Mo(110) on SrHfO3(001) (orthorhombic perovskite structure) / ML-r2SCAN+rVV10 (remark: this method failed a lab check) / work of separation (WoS) 1.94 J/m2